{"formula": "TiRu3Al2", "sg": "P-3m1", "xc": "ML-r²SCAN", "bulk modulus [GPa]": 228}